Predictions of a model fitted to DFT for known or invented materials (not simulated directly).

Mg8B5N10I [Imma], interstitial H, in the growth that favours it most
functional: ML-r²SCAN with HSE06 band edges
remark: further charges may be stable
ΔEf(q = +1) with the Fermi energy at the VBM: -0.95 eV

YGaSnTe3 [I41/amd]
functional: ML-r²SCAN+rVV10
intensity reflection coefficient at 550 nm: 47.2 %